Estimates, from a fitted model

For each compound: ML-estimated formation enthalpy [eV per atom]; ML-estimated Debye temperature [K]
Zn3Na3CsF10 = -2.86 366
Zn4V2Nd = -0.20 323
indium sulfide bromide = -0.90 169
AuPrO3 = -2.02 318
MnRb2H6 = -0.18 236
NaAs = -0.40 242
matlockite-type CeBrO = -3.29 255
Nb3Pt5 = -0.62 339
Ge2O3 = -1.78 339
ErBrO = -3.28 230
RbLi3O2 = -1.81 425
K4SrTiO5 = -2.45 329
Ga3Ni5Gd3 = -0.56 261
NaAl0.9Ga0.1Te2 = -0.83 178
Ga5AgTe8 (P-42m, #111) = -0.41 197
VCa9Li7N10 = -0.97 526
FeRb4O3 = -1.43 195
Zn4Ce = -0.33 262
NbGe = -0.48 417
Na8SiTe6 = -0.91 167
Pd3P7 = -0.44 418
La2OTe2 = -2.51 203
IrF = -0.50 224
platinum dibromide = -0.32 123